Estimates for ideal, clean interfaces

compound  theory  remark  W$_{sep}$ [J m-2]
P4/mmm CuAu(101) on P-31m Li2ZrF6(10-10)  estimated r²SCAN+rVV10  this method failed a lab check: work of separation  0.3
Sc (0001) in contact with Pd$_{2}$Si (11$\bar{2}$1)  estimated r²SCAN+rVV10  this method has passed no lab check, and failed one on pairs that react  3.7
ZnSb$_{2}$O$_{6}$ (101) on top of t-ZrO$_{2}$ (100)  estimated r²SCAN+rVV10  -  1.4
NiSi$_{2}$ (111) on top of WP$_{2}$ (021)  estimated r²SCAN+rVV10  -  1.5
AgCl (100) on top of BaSb$_{2}$O$_{6}$ (10$\bar{1}$2)  estimated r²SCAN+rVV10  -  0.7
Pm-3n Nb3Au(100) on Fd-3m YIr2(110)  estimated r²SCAN+rVV10  -  4.8
Fm-3m PtSn2(110) on P-62m Pt2Ge(11-21)  estimated r²SCAN+rVV10  -  2
Pb (111) in contact with LaB$_{6}$ (111)  estimated r²SCAN+rVV10  this method has passed no lab check, and failed one on pairs that react  0.8